Machine-learned estimates follow: all values approximate what the named method would give, and none is a calculation or measurement. Some random noise has been added.

For Au(111) bonded to B-ended ReB2(0001) (rhenium diboride structure) with 0.86 ML of Cl in between (remark: not checked against measurements), ML-predicted r2SCAN gives the relaxed work of separation (cost per unit area of detaching the film, with the impurity on the more favourable face) as 0.71 J/m2.
The relaxed film-substrate work of separation that ML-predicted r2SCAN+rVV10 assigns to Cu(001) on ZrC(110) (rock salt structure) with 1.0e15 atoms/cm² of B between them (remark: this method has passed no lab check, and failed one on pairs that react) is about 2.7 J/m2.
Going by ML-predicted r2SCAN, the work of separation (relaxed, with the impurity staying on whichever surface gives the lower energy) for an overlayer of Cd(0001) on zinc blende-type SiC(110) with 3.1 atoms/nm² of S at the buried interface (remark: not checked against measurements) should be 1.1 J/m2.
For the relaxed interfacial work of separation for an interface holding 2.7e14 atoms/cm² of F between K(110) and LaB6(111) (calcium hexaboride structure) (remark: not checked against measurements), the ML-predicted r2SCAN value is about 0.7 J/m².
ML-predicted r2SCAN+rVV10 puts the work of separation for Be(0001) on rock salt-type KBr(110) with 1.2e15 Cl atoms per square centimetre trapped beneath the film (remark: this method failed a lab check: a work of adhesion's change between two substrates) at 0.3 J/m2.
For a system consisting of the In(101)/TiN(110) (rock salt structure) boundary decorated with 8.6e14 atoms/cm² of F (remark: this method has passed no lab check, and failed one on pairs that react), the ML-predicted r2SCAN+rVV10 relaxed work of separation (cost per unit area of detaching the film, with the impurity on the more favourable face) is 0.31 J/m2.
Q: What is the ML-predicted r2SCAN+rVV10 relaxed film-substrate work of separation for Al(001)/C54-type TiSi2(111) with 6.7 Si atoms per square nanometre between film and substrate (remark: this method has passed no lab check, and failed one on pairs that react)? A: about 1.7 J/m².
ML-predicted r2SCAN relaxed work of separation (cost per unit area of detaching the film, with the impurity on the more favourable face) for the interface between Ta(110) and Al2O3(11-20) (corundum structure) containing Cl at 9.8 atoms per nm² (remark: not checked against measurements): 0.2 J/m².
With exchange and correlation described by ML-predicted r2SCAN, the interfacial work of separation (both surfaces relaxed, impurity retained by the one that binds it more strongly) for Co2Si-type Ni2Si(210) coated with W(110), with 0.17 ML of B at the boundary (remark: not checked against measurements) is 4.0 J/m2.
Note on Pd(001) on tugarinovite-type MoO2(100) with an amount of Cl equivalent to 1.05 ML between them (remark: not checked against measurements): relaxed work of separation with ML-predicted r2SCAN is 1.7 J/m2.
Result for an overlayer of Mo(110) on SiO2(100) (rutile structure) with 1.3e15 F atoms per square centimetre at the buried interface (remark: this method failed a lab check: a work of adhesion's change between two substrates), ML-predicted r2SCAN+rVV10 level, relaxed work of separation (impurity left on the energetically preferred surface): about 0.41 J/m².
We consider corundum-type Ga2O3(11-20) coated with Rh(001), with N at 11.7 atoms per nm² at the boundary (remark: this method failed a lab check: a work of adhesion's change between two substrates), for which the ML-predicted r2SCAN+rVV10 work of separation after relaxation is 0.7 J/m².
